Properties predicted by machine learning (not calculations)

According to ML-r²SCAN, Sr2Ga3 [Fdd2] has an interband part of Im ε(ω) at a photon energy of 1.5 eV of 28.

According to ML-r²SCAN, La3VSiNi18As4 [Immm] has an interband part of Im ε(ω) at a photon energy of 1.5 eV of 32.

At the ML-r²SCAN level, Sc2Rh5Zn2Bi [P4/mbm] shows an interband part of Im ε(ω) at a photon energy of 1.5 eV of 26.

At the ML-r²SCAN level, Ti6Zn2FeIr6Pt [Cmmm] shows an interband part of Im ε(ω) at a photon energy of 1.5 eV of 27.

At the ML-r²SCAN level, YZr3Ir2 [Pmm2] shows an interband part of Im ε(ω) at a photon energy of 1.5 eV of 23.

At the ML-r²SCAN level, SmKAl [P-62m] shows an interband part of Im ε(ω) at a photon energy of 1.5 eV of 19.

According to ML-r²SCAN, Bi2AuSi3 [P6_3/mmc] has an interband part of Im ε(ω) at a photon energy of 1.5 eV of 27.

According to ML-r2SCAN+rVV10, Ca3Sc2ZrSe6 [C2/m] has an interband part of Im ε(ω) at a photon energy of 1.5 eV of 4.6.

At the ML-r²SCAN level, Mn3Rh [Cmcm] shows an interband part of Im ε(ω) at a photon energy of 1.5 eV of 29.

According to ML-r²SCAN, Sc5Cu5Pd18Pt12 [P6_3mc] has an interband part of Im ε(ω) at a photon energy of 1.5 eV of 29.

At the ML-r²SCAN level, MnCr4SnS8 [F-43m] shows an interband part of Im ε(ω) at a photon energy of 1.5 eV of 3.4.

At the ML-r²SCAN level, HfTiPt2Cu2In2 [P-4m2] shows an interband part of Im ε(ω) at a photon energy of 1.5 eV of 32.

According to ML-r²SCAN, Li6Au2Al [P2/m] has an interband part of Im ε(ω) at a photon energy of 1.5 eV of 14.

According to ML-r²SCAN, Ca3Y2Zr2Zn6Ga7 [Pca2_1] has an interband part of Im ε(ω) at a photon energy of 1.5 eV of 27.

According to ML-r²SCAN, TaHfB2 [Amm2] has an interband part of Im ε(ω) at a photon energy of 1.5 eV of 17.

At the ML-r²SCAN level, YMg3Pt12 [P4/mmm] shows an interband part of Im ε(ω) at a photon energy of 1.5 eV of 24.

At the ML-r²SCAN level, BaPt3P [P4/nmm] shows an interband part of Im ε(ω) at a photon energy of 1.5 eV of 22.

At the ML-r²SCAN level, Rh3WH7 [Cmcm] shows an interband part of Im ε(ω) at a photon energy of 1.5 eV of 18.

At the ML-r²SCAN level, La3AuPd [C2/m] shows an interband part of Im ε(ω) at a photon energy of 1.5 eV of 26.

According to ML-r²SCAN, TiCrGa [P4/nmm] has an interband part of Im ε(ω) at a photon energy of 1.5 eV of 25.

According to ML-r²SCAN, Ba2HfZr5ZnO9 [Fm-3m] has an interband part of Im ε(ω) at a photon energy of 1.5 eV of 12.

According to ML-r²SCAN, CaSrPd10 [Pmmm] has an interband part of Im ε(ω) at a photon energy of 1.5 eV of 26.

At the ML-r2SCAN+rVV10 level, Pd3Pb2Sb [Cmc2_1] shows an interband part of Im ε(ω) at a photon energy of 1.5 eV of 31.

According to ML-r²SCAN, Au2ZnAl2 [C2/m] has an interband part of Im ε(ω) at a photon energy of 1.5 eV of 26.